interface of LaGaxSc1−xO3 (x = 0.25) with PbHfO3 grown on PrScO3(001) by an ML model of a dielectric-dependent hybrid+SOC (remark: this method failed a lab check) → conduction band discontinuity ΔEc (positive if higher in PbHfO3) -2.25 eV
interface of LaScO3 with LaLuO3 grown on Sr0.5Pb0.5Zr0.75Ti0.25O3(001) by an ML model of a dielectric-dependent hybrid+SOC (remark: this method failed a lab check) → conduction band discontinuity ΔEc (positive if higher in LaLuO3) 0.80 eV
AgSbO3/PbSnO3 on LaAl0.25Sc0.75O3(001) by an ML model of a dielectric-dependent hybrid+SOC (remark: this method failed a lab check) → conduction band discontinuity ΔEc (positive if higher in PbSnO3) 2.00 eV
Ba0.5Sr0.5HfO3/KTa0.25Nb0.75O3 on CaZrO3(001) by an ML model of a dielectric-dependent hybrid+SOC (remark: this method failed a lab check) → conduction band discontinuity ΔEc (positive if higher in KTa0.25Nb0.75O3) -2.58 eV
interface of NaxAg1−xSbO3 (x = 0.5) with LaGaO3 grown on KTaO3(001) by an ML model of a dielectric-dependent hybrid+SOC (remark: this method failed a lab check) → conduction band discontinuity ΔEc (positive if higher in LaGaO3) 3.60 eV
PbTiO3/Ba0.5Pb0.5HfO3 on KTa0.75Nb0.25O3(001) by an ML model of a dielectric-dependent hybrid+SOC (remark: this method failed a lab check) → conduction band discontinuity ΔEc (positive if higher in Ba0.5Pb0.5HfO3) 0.99 eV
interface of SrSnxTi1−xO3 (x = 0.25) with KTaxNb1−xO3 (x = 0.75) grown on KTaO3(001) by an ML model of a dielectric-dependent hybrid+SOC (remark: this method failed a lab check) → conduction band discontinuity ΔEc (positive if higher in KTa0.75Nb0.25O3) -0.35 eV
interface of KTaxSb1−xO3 (x = 0.25) with SrZrxHf1−xO3 (x = 0.75) grown on K0.5Na0.5TaO3(001) by an ML model of a dielectric-dependent hybrid+SOC (remark: this method failed a lab check) → conduction band discontinuity ΔEc (positive if higher in SrZr0.75Hf0.25O3) 3.14 eV
interface of SrSnxGe1−xO3 (x = 0.75) with AgNbO3 grown on KNbO3(001) by an ML model of a dielectric-dependent hybrid+SOC (remark: this method failed a lab check) → conduction band discontinuity ΔEc (positive if higher in AgNbO3) -0.55 eV
interface of CaxPb1−xHfO3 (x = 0.5) with CaZrxTi1−xO3 (x = 0.25) grown on KTa0.25Sb0.75O3(001) by an ML model of a dielectric-dependent hybrid+SOC (remark: this method failed a lab check) → conduction band discontinuity ΔEc (positive if higher in CaZr0.25Ti0.75O3) -1.52 eV
interface of KNbO3 with BiAlxSc1−xO3 (x = 0.25) grown on SrTiO3(001) by an ML model of a dielectric-dependent hybrid+SOC (remark: this method failed a lab check) → conduction band discontinuity ΔEc (positive if higher in BiAl0.25Sc0.75O3) 1.36 eV
interface of PbSnO3 with BaxCa1−xTiO3 (x = 0.5) grown on SrZr0.25Ti0.75O3(001) by an ML model of a dielectric-dependent hybrid+SOC (remark: this method failed a lab check) → conduction band discontinuity ΔEc (positive if higher in Ba0.5Ca0.5TiO3) -0.16 eV